{"compound": "BaAgAs", "space_group": "P63/mmc", "method": "ML-DFT-r2SCAN", "interband ε2 (5 eV)": 6.69}
{"compound": "monoclinic Cu2Ga15La13Ba2", "space_group": "C2/m", "method": "ML-DFT-r2SCAN", "interband ε2 (5 eV)": 6.96}
{"compound": "Ti4TaIr5", "space_group": "P4/mmm", "method": "ML-DFT-r2SCAN", "interband ε2 (5 eV)": 14.5}
{"compound": "orthorhombic In3AgPt2YLa2", "space_group": "Amm2", "method": "ML-DFT-r2SCAN", "interband ε2 (5 eV)": 7.09}
{"compound": "Sr3Pd4Sc4", "space_group": "C2/m", "method": "ML-DFT-r2SCAN", "interband ε2 (5 eV)": 5.66}
{"compound": "orthorhombic Pt2Co", "space_group": "Pnma", "method": "ML-DFT-r2SCAN", "interband ε2 (5 eV)": 5.92}
{"compound": "orthorhombic GaNb2Si", "space_group": "Amm2", "method": "ML-DFT-r2SCAN", "interband ε2 (5 eV)": 12.3}
{"compound": "Y20Sc4Zn3Cu21", "space_group": "C2/m", "method": "ML-DFT-r2SCAN", "interband ε2 (5 eV)": 6.35}
{"compound": "trigonal Ta3Zr2MgC6", "space_group": "P-3m1", "method": "ML-DFT-r2SCAN", "interband ε2 (5 eV)": 10.2}
{"compound": "hexagonal Zn2Pt3Zr3", "space_group": "P6_3/mcm", "method": "ML-DFT-r2SCAN", "interband ε2 (5 eV)": 10.4}
{"compound": "tetragonal Sn4ScZn", "space_group": "I4/mcm", "method": "ML-DFT-r2SCAN", "interband ε2 (5 eV)": 5.77}
{"compound": "tetragonal RuMnBaAs2", "space_group": "I-4m2", "method": "ML-DFT-r2SCAN", "interband ε2 (5 eV)": 7.74}
{"compound": "LiAg6Cd", "space_group": "P63/mmc", "method": "ML-DFT-r2SCAN", "interband ε2 (5 eV)": 3.47}
{"compound": "Ti4Ag2In", "space_group": "P63/mmc", "method": "ML-DFT-r2SCAN", "interband ε2 (5 eV)": 7.14}
{"compound": "orthorhombic GaSc2LaN", "space_group": "Cmcm", "method": "ML-DFT-r2SCAN", "interband ε2 (5 eV)": 7.62}
{"compound": "triclinic Sc2SiAl9", "space_group": "P1", "method": "ML-DFT-r2SCAN", "interband ε2 (5 eV)": 6.42}
{"compound": "orthorhombic HgAg2GeO4", "space_group": "Fmm2", "method": "ML-DFT-r2SCAN", "interband ε2 (5 eV)": 2.95}
{"compound": "TiSi2Rh4W4", "space_group": "I4/mmm", "method": "ML-DFT-r2SCAN", "interband ε2 (5 eV)": 12.5}
{"compound": "rhombohedral Pt8SnSr3", "space_group": "R3m", "method": "ML-DFT-r2SCAN", "interband ε2 (5 eV)": 6.27}
{"compound": "Ba2MgIn3Sn4", "space_group": "P4/nmm", "method": "ML-DFT-r2SCAN", "interband ε2 (5 eV)": 4.25}
{"compound": "monoclinic Ga2RhSr2", "space_group": "C2/m", "method": "ML-DFT-r2SCAN", "interband ε2 (5 eV)": 3.73}
{"compound": "DyY2Se4", "space_group": "Cmcm", "method": "ML-DFT-r2SCAN", "interband ε2 (5 eV)": 9.1}
{"compound": "rhombohedral Sn2ScY4", "space_group": "R-3m", "method": "ML-DFT-r2SCAN", "interband ε2 (5 eV)": 7.67}
{"compound": "tetragonal InTcFe2", "space_group": "I4/mmm", "method": "ML-DFT-r2SCAN", "interband ε2 (5 eV)": 7.93}